Estimates, from a fitted model

For each compound: ML-estimated fundamental gap [electron volts]; ML-estimated bulk modulus [gigapascals]; ML-estimated mean atomic volume [Å³]; ML-estimated Debye temperature [K]; ML-estimated linear thermal expansion coefficient [ppm/K]
TeP2O6 4.73, 35.9, 13.9, 319, 14.7
Zn0.15Sr2.85P2S8 3.41, 37.6, 24, 272, 15.1
CuInS1.8Se0.2 1.37, 66, 21, 266, 8.9
Sn0.58Ge0.42Se (No. 62) 0.97, 36.3, 25, 195, 14.4
Rb2PdSe8 1.49, 16.8, 29, 155, 28.1
Ti0.6SrHf0.4O3 3.37, 159, 12.6, 493, 9.0
SrAg2SnSe4 1.23, 36.7, 27, 164, 15.4
Cs2.4K0.6AuO2 2.13, 25.3, 28, 140, 27.3
CdFeBi2Te5 0.30, 36.9, 30, 157, 15.2
Sr3Al0.8In1.2P4 (No. 15) 1.64, 52, 26, 292, 12.0
CeIn3S5.4Te0.6 1.36, 51, 24, 242, 12.5
RbYCdSe3 2.53, 28.0, 30, 184, 18.4
GeBi6Te9S 0.27, 37.4, 32, 157, 16.5
NaSb(PSe3)2 1.89, 22.3, 26, 167, 18.1
KTl3S5 1.70, 23.5, 27, 154, 22.5
Gd2Rb2.05Cu1.95Se5 1.92, 35.1, 27, 196, 18.6
Cs2Cu0.05BiAg0.95Cl6 2.68, 27.3, 31, 159, 24.3
MgPAg 0.84, 76, 18.0, 324, 17.2
Na2RhCuSe4 (No. 70) 0.83, 38.5, 21, 200, 21.6
Cd3NaSb3Sr 0.40, 36.0, 29, 177, 21.1
Cu1.86Li0.14ZnSnS4 1.48, 70, 20, 309, 9.6
Cs0.04Rb0.96LiCl2 8.14, 19.9, 27, 219, 40.0
LaCo2BiO6 0.92, 146, 11.7, 385, 11.3
LiGdCO3F2 6.64, 80, 11.1, 414, 15.3
H4CuMo3O12 2.72, 43.2, 11.8, 344, 13.9
Ba0.05Sr0.95PbO3 1.82, 125, 14.7, 351, 10.7
Ca2SrSe3 (No. 62) 3.81, 50, 27, 295, 14.9
BaScCuSe3 1.64, 53, 24, 246, 15.0
Li5TaCd2SnO9 4.01, 105, 10.6, 437, 16.4
InAs0.83N0.17 0.32, 67, 26, 247, 5.4
Sn0.93Ho0.07Te 0.25, 39.3, 32, 198, 18.7
ZrNF (zirconium nitride fluoride) 3.14, 167, 12.4, 513, 8.8